Machine-learning estimates, not calculations

alpha-Al2O3, single N atom replacing O immediately neighbouring interstitial Cr by ML-estimated HSE06 -> binding energy (positive if they attract) (between neutral defects) 3.53 eV
monoclinic HfO2, Si on O's site next to Y on Hf's site by ML-HSE06 -> binding energy of the pair in charge state +1 0.9 eV